Machine-learning estimates, not calculations

HfO2 (space group Pca21), vacancy left by a missing O atom adjacent to one Be atom in an interstitial position
functional: ML-predicted HSE06
binding energy (positive if they attract) (Fermi level at mid-gap): -0.24 eV

SiC (space group P63mc), interstitial Ni diffusion, 4H, charge +2
functional: surrogate r2SCAN
hopping barrier for long-range diffusion: 2.22 eV

α-Al2O3 (space group R-3c), one Cu atom in an interstitial position as a nearest neighbour of Fe on the Al sublattice
functional: ML-HSE06
remark: shallow levels aren't counted
-2/-3 thermodynamic level (from VBM): 8.08 eV